Machine-learning estimates, not calculations

Pm-3m SrHg(111) on I4/mmm TiAl3(101) was studied in estimated r2SCAN+rVV10, where its work of separation equals 1.95 J/m².
Within estimated r2SCAN+rVV10, a kagome CoSn(20-21)/MAX-phase V2GaC(0001) stack is found to have a work of separation of 4.08 J/m².
Within estimated r2SCAN+rVV10, P6422 TaSi2(10-11) on P-1 HfZrO4(110) [baddeleyite (110)] (remark: this method failed a lab check: work of separation) is found to have a work of separation of 1.48 J/m².
Fd-3m LaMg2(111) on Im-3m Cr(111) was studied in estimated r2SCAN+rVV10, where its work of separation equals 2.33 J/m².
Within estimated r2SCAN+rVV10, P-6m2 ZrTe(10-10) on P-4m2 AlInP2(100) [zincblende (110)] (remark: this method failed a lab check: work of separation) is found to have a work of separation of 0.64 J/m².
Pm-3m SmRh(110) on P6/mmm YCu5(0001) was studied in estimated r2SCAN+rVV10, where its work of separation equals 2.94 J/m².
Within estimated r2SCAN+rVV10, a cubic LaRu2(111)/Td-WTe2(001) stack is found to have a work of separation of 1.4 J/m².
Within estimated r2SCAN+rVV10, Pm-3n Mo3Ga(100) on R-3m NiCl2(0001) (remark: this method failed a lab check: work of separation) is found to have a work of separation of 0.66 J/m².
Within estimated r2SCAN+rVV10, an orthorhombic Nb2B3(010)/orthorhombic Ca3SiO(001) stack (remark: this method failed a lab check: work of separation) is found to have a work of separation of 1.27 J/m².
Within estimated r2SCAN+rVV10, a fcc Pd(111)/rhombohedral RbLaS2(10-14) stack (remark: this method failed a lab check: work of separation) is found to have a work of separation of 1.42 J/m².
Within estimated r2SCAN+rVV10, an orthorhombic Co2Si(101)/orthorhombic IrGe(001) stack is found to have a work of separation of 3.8 J/m².
Within estimated r2SCAN+rVV10, an orthorhombic TiSi(210)/hexagonal Ti5Si3(10-10) stack is found to have a work of separation of 3.35 J/m².
Within estimated r2SCAN+rVV10, a chalcopyrite CuInTe2(110)/cubic PbTe(110) stack is found to have a work of separation of 0.71 J/m².
Within estimated r2SCAN+rVV10, P6/mmm TiB2(10-11) on P-3m1 TiSe2(0001) is found to have a work of separation of 0.85 J/m².
Within estimated r2SCAN+rVV10, a hexagonal NbSi2(0001)/rhombohedral PdCoO2(01-15) stack is found to have a work of separation of 3.41 J/m².
Within estimated r2SCAN+rVV10, a cubic SrCl2(111)/cubic PbSe(110) stack is found to have a work of separation of 0.3 J/m².
a C15 YRh2(110)/pyrite-type PdSb2(110) stack was studied in estimated r2SCAN+rVV10, where its work of separation equals 3.12 J/m².
Within estimated r2SCAN+rVV10, a rock-salt MgO(100)/hexagonal YCuO2(11-22) stack is found to have a work of separation of 1.1 J/m².
Within estimated r2SCAN+rVV10, a c-BN(100)/monoclinic TiS3(001) stack is found to have a work of separation of 0.84 J/m².
a rock-salt NiO(100)/trigonal SiO2(10-10) stack was studied in estimated r2SCAN+rVV10, where its work of separation equals 1.66 J/m².
a cubic ScPt(110)/C49 ZrSi2(001) stack was studied in estimated r2SCAN+rVV10, where its work of separation equals 2.49 J/m².
a SiC(110) [F-43m]/orthorhombic NdGaO3(100) stack was studied in estimated r2SCAN+rVV10, where its work of separation equals 3.33 J/m².
Pm-3m HoMg(100) on I-42d ZnCN2(110) was studied in estimated r2SCAN+rVV10 (remark: this method failed a lab check: work of separation), where its work of separation equals 1.89 J/m².
Within estimated r2SCAN+rVV10, a MAX-phase Ti2GaN(0001)/bcc Mo(110) stack is found to have a work of separation of 5.73 J/m².
a Bi(0001) coating on PtCoO2(11−20) was studied in estimated r2SCAN+rVV10 (remark: this method has passed no lab check, and failed one on pairs that react), where its work of separation equals 1.2 J/m².
Within estimated r2SCAN+rVV10, a fluorite-type PrH2(110)/cubic LaRu2(110) stack is found to have a work of separation of 2.65 J/m².
Within estimated r2SCAN+rVV10, Cmce Ga(111) on I-42d CuAlS2(110) (remark: this method failed a lab check: work of separation) is found to have a work of separation of 0.79 J/m².
an orthorhombic Y3TaO7(100)/cubic Sc4C3(110) stack was studied in estimated r2SCAN+rVV10, where its work of separation equals 2.81 J/m².
Within estimated r2SCAN+rVV10, a hexagonal TiB2(10-11)/α-Pt2Si(101) stack is found to have a work of separation of 2.89 J/m².
a monoclinic Ni5Ge3(100)/bcc Cr(100) stack was studied in estimated r2SCAN+rVV10, where its work of separation equals 3.9 J/m².
Within estimated r2SCAN+rVV10, a pyrochlore Bi2Ru2O7(100)/rhombohedral RbDyO2(10-14) stack (remark: this method failed a lab check: work of separation) is found to have a work of separation of 1.29 J/m².
a B2 PrMg(110)/trigonal MgI2(01-11) stack was studied in estimated r2SCAN+rVV10 (remark: this method failed a lab check: work of separation), where its work of separation equals 0.68 J/m².